Output of a DFT surrogate for known or invented materials:

When CsGaPHF₂ in P3̄m1, no. 164 is calculated with ML-r2SCAN with spin–orbit coupling, the conduction band spin-splitting energy is 0 meV. When BaYIO₆ in P3̄1c, no. 163 is calculated with ML-r2SCAN with spin–orbit coupling, the conduction band spin-splitting energy is 0 meV. We ran ML-r2SCAN with spin–orbit coupling on Sr₂PaP₃ in C2/m, no. 12 and found that its conduction band spin-splitting energy is 0 meV. When Rb2YNpO8 in Cmmm is calculated with ML-r2SCAN with spin–orbit coupling, the conduction band spin-splitting energy is 0 meV. When scandium tantalate in Cmc2₁, no. 36 is calculated with ML-r2SCAN with spin–orbit coupling, the conduction band spin-splitting energy is 15 meV. When NBa₄Ba₂PO₃ in P2₁/c, no. 14 is calculated with ML-r2SCAN with spin–orbit coupling, the conduction band spin-splitting energy is 0 meV. When TiAs2O7 in P21/c is calculated with ML-r2SCAN with spin–orbit coupling, the conduction band spin-splitting energy is 0 meV. When Rb₈OI₃Cl₃ in R3̄m, no. 166 is calculated with ML-r2SCAN with spin–orbit coupling, the conduction band spin-splitting energy is 0 meV. When In(SeH)Se in Pc, no. 7 is calculated with ML-r2SCAN with spin–orbit coupling, the conduction band spin-splitting energy is 1 meV. When Rb₄Al₂Se₅ in Pna2₁, no. 33 is calculated with ML-r2SCAN with spin–orbit coupling, the conduction band spin-splitting energy is 0 meV. When ZnZrSb2O8 in R3m is calculated with ML-r2SCAN with spin–orbit coupling, the conduction band spin-splitting energy is 0 meV. We ran ML-r2SCAN with spin–orbit coupling on Be₁₇H₂₂N₂O₂ in P1, no. 1 and found that its conduction band spin-splitting energy is 0 meV. When La₃NiInS₇ in P6₃, no. 173 is calculated with ML-r2SCAN with spin–orbit coupling, the conduction band spin-splitting energy is 4 meV. When RbKSeBr in R3̄m, no. 166 is calculated with ML-r2SCAN with spin–orbit coupling, the conduction band spin-splitting energy is 0 meV. We ran ML-r2SCAN with spin–orbit coupling on Sr₅Na₂F₁₂ in C2/m, no. 12 and found that its conduction band spin-splitting energy is 0 meV. When V₁₆Mo₁₆O₈₇Se in R3m, no. 160 is calculated with ML-r2SCAN with spin–orbit coupling, the conduction band spin-splitting energy is 0 meV. When C₁₆H₁₂N₂O₄ScS in P1̄, no. 2 is calculated with ML-r2SCAN with spin–orbit coupling, the conduction band spin-splitting energy is 0 meV. We ran ML-r2SCAN with spin–orbit coupling on Li₆Ta₂Tl₂Pt₃O₁₂ in P2₁/m, no. 11 and found that its conduction band spin-splitting energy is 0 meV. When YBiTe3 in R3m is calculated with ML-r2SCAN with spin–orbit coupling, the conduction band spin-splitting energy is 143 meV. We ran ML-r2SCAN with spin–orbit coupling on NaLiTe in Pnma, no. 62 and found that its conduction band spin-splitting energy is 0 meV. When Rb2Ag2ZrTe4 in C222 is calculated with ML-r2SCAN with spin–orbit coupling, the conduction band spin-splitting energy is 0 meV. We ran ML-r2SCAN with spin–orbit coupling on PZT 20/80 in Cmm2, no. 35 and found that its conduction band spin-splitting energy is 1 meV. When CsSc(HPO₄)₂ in P2₁/c, no. 14 is calculated with ML-r2SCAN with spin–orbit coupling, the conduction band spin-splitting energy is 0 meV. We ran ML-r2SCAN with spin–orbit coupling on CuAgSbHO₄ in P1̄, no. 2 and found that its conduction band spin-splitting energy is 0 meV. When AcI₂Br in Cmcm, no. 63 is calculated with ML-r2SCAN with spin–orbit coupling, the conduction band spin-splitting energy is 0 meV. We ran ML-r2SCAN with spin–orbit coupling on La7BiO12 in Pa-3 and found that its conduction band spin-splitting energy is 0 meV. We ran ML-r2SCAN with spin–orbit coupling on Sr₂Sn₃O₈ in R3̄m, no. 166 and found that its conduction band spin-splitting energy is 0 meV. We ran ML-r2SCAN with spin–orbit coupling on Ba₃InP₃ in Cmce, no. 64 and found that its conduction band spin-splitting energy is 0 meV. When Sn3Sb6S5I2O33 in P-1 is calculated with ML-r2SCAN with spin–orbit coupling, the conduction band spin-splitting energy is 0 meV. We ran ML-r2SCAN with spin–orbit coupling on Ba2BiTaO6 in Fm-3m and found that its conduction band spin-splitting energy is 0 meV. When N₆H₅OF in P2₁, no. 4 is calculated with ML-r2SCAN with spin–orbit coupling, the conduction band spin-splitting energy is 0 meV. When Rb2Si2WO8 in C2/m is calculated with ML-r2SCAN with spin–orbit coupling, the conduction band spin-splitting energy is 0 meV.